Ac2La4Sn3Te3 (P63mc) / ML-r2SCAN meta-GGA / B<sub>0</sub>: 50 GPa
Zr<sub>4</sub>AsSe<sub>5</sub> (Pm) / ML-r2SCAN meta-GGA / B<sub>0</sub>: 61 GPa